1. C$_{5}$H$_{9}$NO$_{2}$ (No. 19), (011) facet, from the bulk band edges: ML-HSE06 IP 6.73 eV